{"compound": "HgZn5Al2Se3S6", "space_group": "P63/m", "method": "ML-r²SCAN+rVV10", "Tr(κL)/3 of the isotopically pure material at 300 K (BTE, r2SCAN functional) [W/m-K]": 3.02}